# Predictions of a model fitted to DFT for real and hypothetical materials (not simulated directly)

## MgTiO<sub>3</sub>(01-12) [R-3] covered by Mn<sub>3</sub>Ga(001) [I4/mmm]
ML-r2SCAN+rVV10 with HSE06 band edges results
remark: this method failed a lab check
Φ<sub>Bn</sub>: 1.14 eV

## amorphous Al58B42 oxynitride with 23% N
ML-r2SCAN+rVV10 results
remark: a learned potential made the glass
elastic modulus: 131 GPa